Properties predicted by machine learning for possibly hypothetical materials (not calculations).

1. Sr2Ca2Ge2O9 (Pna21): ML-r2SCAN+rVV10 E_CB2 − E_CB1 0.06 eV
2. CsAgHfS3 (C2/c): ML-DFT (r2SCAN) E_CB2 − E_CB1 0.27 eV
3. RbAcCuO3 (C2/m): ML-DFT (r2SCAN) E_CB2 − E_CB1 0.11 eV
4. Cs3Mo2O6F3 (P6_3/mmc): ML-DFT (r2SCAN) E_CB2 − E_CB1 0.00 eV
5. YInGa2Se6 (Fdd2): ML-DFT (r2SCAN) E_CB2 − E_CB1 0.10 eV
6. PdSbCoO6 (P3m1): ML-DFT (r2SCAN) E_CB2 − E_CB1 0.11 eV
7. Nb2V2HgAsF19 (P2_1/c): ML-r2SCAN+rVV10 E_CB2 − E_CB1 0.00 eV
8. SrTe2 (C2/m): ML-r2SCAN+rVV10 E_CB2 − E_CB1 0.77 eV
9. K2Mg3Cl8 (C2/m): ML-r2SCAN+rVV10 E_CB2 − E_CB1 1.28 eV
10. C10Cl6N6O3 (P-1): ML-r2SCAN+rVV10 E_CB2 − E_CB1 0.03 eV
11. Rb3VTe3S (R3m): ML-r2SCAN+rVV10 E_CB2 − E_CB1 0.03 eV
12. La7ScAg8Se14S2 (P2_1/c): ML-r2SCAN+rVV10 E_CB2 − E_CB1 0.03 eV
13. CaNd2O4 (Pnma): ML-DFT (r2SCAN) E_CB2 − E_CB1 0.32 eV
14. SrGa2Te2Se2 (Cccm): ML-r2SCAN+rVV10 E_CB2 − E_CB1 1.42 eV
15. RuTaO5 (C2): ML-r2SCAN+rVV10 E_CB2 − E_CB1 0.24 eV
16. La3BiSe6 (Pnnm): ML-r2SCAN+rVV10 E_CB2 − E_CB1 0.05 eV
17. SrLuCuOS2 (Cmcm): ML-DFT (r2SCAN) E_CB2 − E_CB1 0.30 eV
18. ordered Al0.5Ga0.5H3 (I4_1/a): ML-DFT (r2SCAN) E_CB2 − E_CB1 0.42 eV
19. Ca2GeO3 (Pnma): ML-DFT (r2SCAN) E_CB2 − E_CB1 0.05 eV
20. Cs7Rb17Sr7I2Cl36 (Cm): ML-r2SCAN+rVV10 E_CB2 − E_CB1 0.58 eV
21. K4Sr2ZnAs5 (P2_1/c): ML-r2SCAN+rVV10 E_CB2 − E_CB1 0.01 eV
22. Tl2GdScSe4 (P2/m): ML-r2SCAN+rVV10 E_CB2 − E_CB1 0.03 eV
23. KNbBr2F4 (P4_2/mcm): ML-DFT (r2SCAN) E_CB2 − E_CB1 0.01 eV
24. Nb2Rh2GaBi (I-42d): ML-DFT (r2SCAN) E_CB2 − E_CB1 0.01 eV